CoSn2 on H-terminated diamond(110) was studied in ML-r2SCAN, where its interfacial energy equals -0.40 J m-2.

Within ML-r2SCAN, a HfN contact to Si(110), with interfacial Ir is found to have an interfacial energy of 0.74 J m-2.